Rough figures, taken from calculations and perturbed at random

| Formula | Symmetry | Case | Functional | Remark | Result |
|---|---|---|---|---|---|
| monoclinic HfO2 | P21/c | Sc on Hf's site | approximate HSE06 | - | transition level for 0/-1 relative to the VBM 0.75 eV |
| Si2N2O | Cmc21 | migration of interstitial indium, orthorhombic, charge +1 | approximate r2SCAN | - | activation energy for migration (along [0 0 1]) 0.83 eV |
| monoclinic ZrO2 | - | Ge occupying one Zr site next to a single F interstitial | approximate HSE06 | Ge_Zr–F_i can rearrange into a lower defect | 0/-1 charge-state transition energy above the VBM 1.9 eV |
| zircon, ZrSiO4 | - | Al atom occupying a Si site next to an Al atom occupying a Si site | approximate HSE06 | Al_Si–Al_Si(+2) can rearrange into a lower defect; the host may rearrange around Al_Si–Al_Si(+2) | energy released by the reaction Al_Si(+1) + Al_Si(+1) → Al_Si–Al_Si(+2) 0.46 eV |
| α-quartz SiO2 | - | Zr at a Si site paired with a V_Si vacancy | approximate HSE06 | Zr_Si–v_Si(-4) can rearrange into a lower defect; Zr_Si–v_Si(-4) has rearranged away from the named sites; Zr_Si–v_Si(-4) may not be converged; Zr_Si–v_Si can rearrange into a lower defect; v_Si(-4) may not be converged | binding energy (positive if they attract) (Zr_Si(0) + v_Si(-4) → Zr_Si–v_Si(-4)) 1.79 eV |
| SiC | P63mc | mobile interstitial Zr in the 0 charge state, 4H, unpaired electrons: 2 | approximate r2SCAN | If the spin changes on the way, to 0 unpaired electrons, the barrier in r2SCAN could be as low as 1.45 eV; If the spin changes on the way, to 0 unpaired electrons, the barrier in HSE06 could be as low as 1.50 eV | migration enthalpy (within the (0 0 1) plane) 1.96 eV |
| GaAs | F-43m | interstitial O [0], zinc-blende | approximate r2SCAN | - | rate-limiting migration barrier (in all three dimensions) 1.77 eV |
| HfZrO4 | Pc | nearest-neighbor pair of a Mg_Hf substitution and C replacing an O atom, an ordered alloy | approximate HSE06 | - | binding energy of the complex formed via C_O(-2) + Mg_Hf(-2) → C_O–Mg_Hf(-4) -1.25 eV |